Estimates, from a fitted model

For each compound: ML-estimated Debye characteristic temperature [K]; ML-estimated thermal conductivity k [W/(cm K)]; ML-estimated bulk modulus B [GPa]
Ca3.54Dy0.46Bi3 = 190 0.0090 41.7
Au1 Cu4 Y1 = 280 0.270 129
YbNi4Ag = 320 0.294 144
Cd2 Nb1 = 270 0.229 113
Al6 Re1 Sc2 = 490 0.223 109
InS0.98Te0.02 = 210 0.0248 37.4
Cd3 Ce3 Y2 = 170 0.093 42.8
Yb12Fe2.25Mg2.75 = 160 0.0089 31.1